Estimated by a model fitted to DFT

TaSi2(0001) (P6_422) covered by HoTl(111) (Pm-3m) by surrogate r2SCAN+rVV10 -> work of separation 2.67 J/m2